# Surrogate-model predictions for materials that may not exist

## orthorhombic K6Ti8Sn2S3O32 (space group No. 62)
ML-hybrid DFT (HSE06) results
electronic part of the relative permittivity (εel): 3.2

## rhombohedral Mg2GaSbO6 (space group No. 146)
ML-DFT (r2SCAN) results
electronic part of the relative permittivity (εel): 3.6

## monoclinic SrMg4O5 (space group No. 12)
ML-r²SCANh results
electronic part of the relative permittivity (εel): 3.2

## monoclinic LiZn2AlS4 (space group No. 7)
ML-DFT (r2SCAN) results
ε∞ (r2SCAN): 4.7

## triclinic FeSi4As4 (space group No. 1)
ML-r²SCAN and r²SCAN+rVV10 results
electronic part of the relative permittivity (εel): 16

## triclinic K2RbTcO5 (space group No. 2)
ML-r²SCAN0 results
electronic part of the relative permittivity (εel): 2.5

## triclinic Ca10(O2)(AsO4)6 (space group No. 1)
ML-DFT (r2SCAN) results
ε∞ (r2SCAN): 3.0

## NdAl2CdPO4 (space group P4/nmm)
ML-hybrid DFT (HSE06) results
electronic part of the relative permittivity (εel): 4.9

## BeMg2Ge3As6 (space group I-42d)
ML-DFT (r2SCAN) results
ε∞ (r2SCAN): 11

## triclinic Ca3V2O6 (space group No. 2)
ML-DFT (r2SCAN) results
ε∞ (r2SCAN): 4.8

## monoclinic Cu4ZrS4 (space group No. 14)
ML-DFT (r2SCAN) results
electronic part of the relative permittivity (εel): 9

## monoclinic Tl6Zn2Sn3HgTe12 (space group No. 6)
ML-HSEsol results
electronic part of the relative permittivity (εel): 11